Predictions of a model fitted to DFT for materials that may not exist (not calculations)

Ba<sub>2</sub>Sc<sub>8</sub>Ir<sub>5</sub>Al<sub>3</sub> (I4/mmm, no. 139) / ML-r²SCAN / plasma energy: 2.44 eV
Li<sub>3</sub>Mg<sub>2</sub>ZnS<sub>3</sub>O<sub>12</sub>F<sub>3</sub> (C2/m, no. 12) / ML-r²SCAN / electronic contribution to the dielectric constant: 2.39
CoV<sub>3</sub>Sb<sub>2</sub>(PO<sub>4</sub>)<sub>6</sub> (P2/m, no. 10) / ML-r2SCAN+U (remark: without LO-TO splitting) / top zone-centre optical mode: 1260 cm⁻¹
strontium tungsten oxide (SrWO<sub>4</sub>) (P2/c, no. 13), O vacancy defect / ML-DD-RSH-CAM (remark: further charges may be stable) / (+1/0) level relative to the valence band maximum: 4.62 eV
Ta(110) on a WO<sub>2</sub>(100) substrate / ML-r2SCAN+rVV10 (remark: this method failed a lab check) / work of separation W<sub>sep</sub>: 3.11 J/m²
YCu<sub>2</sub> contact on AlGaN<sub>2</sub>(10-10) / ML-r2SCAN with HSE06 band edges (remark: this method failed a lab check) / electron injection barrier: 1.96 eV
NaAc4AuO8 (Cm) / ML-r²SCAN / static dielectric constant: 17.4
Si<sub>3</sub>Ge(110) (P-4m2) [diamond structure (100)] on Ag(111) (Fm-3m) / ML-r2SCAN+rVV10 (remark: this method failed a lab check) / work of separation W<sub>sep</sub>: 1.91 J/m²
Nb<sub>4</sub>IrSi (100) (P4/mcc, no. 124) / ML-r²SCAN / γ<sub>surf</sub>: 2.63 J/m²
Cd3Si on amorphous Al2O3 / ML-r²SCAN (remark: a learned potential made the glass) / rigid work of separation: 0.73 J/m²
Sc<sub>2</sub>SeS<sub>2</sub> (Immm, no. 71) / ML-HSEsol / predicted band gap: 2.08 eV
B11C12As9 (Pm) / ML-r²SCAN / predicted band gap: 0.28 eV
R-3c RhF3(10-14) on F-43m GaAs(110) / ML-r2SCAN+rVV10 with HSE06 band edges / barrier height for holes going from RhF<sub>3</sub> to GaAs: -1.36 eV
Cu<sub>12</sub>Ti<sub>5</sub>O<sub>16</sub> (I23, no. 197) / ML-r²SCAN / average lattice thermal conductivity κ<sub>L</sub> at 300 K without isotope scattering (Boltzmann transport equation, r2SCAN): 1.21 W/(m·K)
SrCuO2 (Cmcm) / ML-r²SCAN / mean linear CTE at 300 K: 11.7 ppm/°C
Cu<sub>2</sub>Ag<sub>9</sub>OF<sub>17</sub> (P-1, no. 2) / ML-r²SCAN / bulk modulus B<sub>0</sub>: 65 GPa